Machine-learning estimates, not calculations

[estimated r2SCAN+rVV10] P4/nmm CaHI(001) on I4/mmm Sr3Ti2O7(001): ideal work of separation (W_sep) = 0.34 J m⁻²
[estimated r2SCAN+rVV10] I4/mcm W2B(001) on I4/mmm Sr4As2O(001) (remark: this method failed a lab check: work of separation): ideal work of separation (W_sep) = 1.47 J m⁻²
[estimated r2SCAN+rVV10] Sn(100) on B-ended NbB2(0001) (aluminium diboride structure) (remark: this method has passed no lab check, and failed one on pairs that react): separation work = 1.63 J m⁻²
[estimated r2SCAN+rVV10] I41/amd WB(001) on Fm-3m K2Pt(110) (remark: this method failed a lab check: work of separation): ideal work of separation (W_sep) = 1.6 J m⁻²